Estimates, from a fitted model

For each compound: ML-estimated phonon thermal conductivity [W/(m K)]; ML-estimated formation enthalpy [eV/at.]; ML-estimated highest Γ-point phonon frequency [cm⁻¹]; ML-estimated bulk modulus [GPa]
EuNi2Sb2: 2.73 -0.65 231 71
Ce0.91Fe4Sb4.788Ge7.182: 2.19 -0.23 292 90
ScGeRu2: 11.3 -0.70 271 210
TiAg4S3O9: 0.69 -1.3 1028 49
Cmcm RbGdZnSe3: 1.31 -1.6 230 29
Ba2V7S12: 2.61 -1.4 426 65
ZnZrN: 7.5 -1.2 525 150
LaAl5: 5.3 -0.33 356 74